Estimates for ideal, clean interfaces

surrogate r²SCAN+rVV10 predicts that SrBi2O4(100) (C2/m) with a FeAl3Si2(001) (Pbcn) overlayer (remark: this method failed a lab check: work of separation) has a work of separation W_sep of 1 J/m2.
surrogate r²SCAN+rVV10 gives Si2CN4(100) (Aea2) with a silica(001) (I-42d) overlayer a work of separation W_sep of 1.05 J/m2.
surrogate r²SCAN+rVV10 gives Pm-3n Nb3Pt(111) on Cmc21 K2Se3(110) (remark: this method failed a lab check: work of separation) a work of separation W_sep of 2.43 J/m2.
surrogate r²SCAN+rVV10 predicts that cesium fluoride (100) (Fm-3m) with an YCuS2(100) (Pnma) overlayer has a work of separation W_sep of 0.42 J/m2.
surrogate r²SCAN+rVV10 predicts that bismuth oxyselenide (103) (I4/mmm) with a niobium phosphide (101) (I4_1md) overlayer (remark: this method failed a lab check: work of separation) has a work of separation W_sep of 1.72 J/m2.
surrogate r²SCAN+rVV10 gives copper aluminum disulfide (110) (I-42d) with a cadmium selenide (110) (F-43m) overlayer a work of separation W_sep of 0.53 J/m2.
surrogate r²SCAN+rVV10 gives dinickel silicide (100) (Pnma) with a Pd20Te7(11-20) (R-3) overlayer a work of separation W_sep of 3.12 J/m2.
surrogate r²SCAN+rVV10 predicts that silicon carbide (110) (F-43m) with an ytterbium(110) (Fm-3m) overlayer (remark: this method failed a lab check: work of separation) has a work of separation W_sep of 2.05 J/m2.
surrogate r²SCAN+rVV10 predicts that silicon nitride (10-10) (P31c) with a Co2MnSi(110) (Fm-3m) overlayer (remark: this method failed a lab check: work of separation) has a work of separation W_sep of 2.21 J/m2.
surrogate r²SCAN+rVV10 gives potassium lanthanum sulfide (10-11) (R-3m) with a barium triselenide (100) (P-42_1m) overlayer a work of separation W_sep of 0.8 J/m2.
surrogate r²SCAN+rVV10 predicts that palladium(111) (Fm-3m) with a tungsten(110) (Pm-3n) overlayer has a work of separation W_sep of 5.29 J/m2.
surrogate r²SCAN+rVV10 predicts that dicobalt boride (110) (I4/mcm) with an indium(101) (I4/mmm) overlayer has a work of separation W_sep of 3.07 J/m2.
surrogate r²SCAN+rVV10 gives lanthanum oxytelluride (102) (I4/mmm) with a Bi2OS2(001) (P4/nmm) overlayer a work of separation W_sep of 0.63 J/m2.
surrogate r²SCAN+rVV10 predicts that Cu2SnTe3(121) (Imm2) with a nickel monosilicide (111) (Pnma) overlayer has a work of separation W_sep of 1.68 J/m2.
surrogate r²SCAN+rVV10 predicts that I4/mcm Mo5Si3(100) on I-42d SiO2(001) (remark: this method failed a lab check: work of separation) has a work of separation W_sep of 2.26 J/m2.
surrogate r²SCAN+rVV10 gives the δ-MoN-structured molybdenum mononitride (10−11)/yttrium(0001) interface (remark: this method has passed no lab check, and failed one on pairs that react) a work of separation W_sep of 3.55 J/m2.
surrogate r²SCAN+rVV10 gives HoRh(111) (Pm-3m) with an iridium(111) (Fm-3m) overlayer a work of separation W_sep of 4.17 J/m2.
surrogate r²SCAN+rVV10 gives Im-3m V(110) on R-3c LaAlO3(01-12) (remark: this method failed a lab check: work of separation) a work of separation W_sep of 2.05 J/m2.
surrogate r²SCAN+rVV10 gives lithium fluoride (100) (Fm-3m) with a Ni3Sn4(100) (C2/m) overlayer (remark: this method failed a lab check: work of separation) a work of separation W_sep of 0.49 J/m2.
surrogate r²SCAN+rVV10 gives cadmium selenide (111)A (F-43m) with a TiRu(111) (Pm-3m) overlayer (remark: this method failed a lab check: work of separation) a work of separation W_sep of 2.24 J/m2.
surrogate r²SCAN+rVV10 gives C2/m Ga2O3(100) on Pm-3m SrZrO3(110) a work of separation W_sep of 1.24 J/m2.
surrogate r²SCAN+rVV10 gives Pd(001) on Si-ended RuSi(111) (caesium chloride structure) (remark: this method has passed no lab check, and failed one on pairs that react) a work of separation W_sep of 4.29 J/m2.
surrogate r²SCAN+rVV10 gives the ζ-Fe2N-structured ditungsten carbide (101)/Pt3Sn(111) interface (remark: this method has passed no lab check, and failed one on pairs that react) a work of separation W_sep of 3.71 J/m2.
surrogate r²SCAN+rVV10 gives P6/mmm NbB2(11-20) on C2/c Pd5B2(100) a work of separation W_sep of 3.32 J/m2.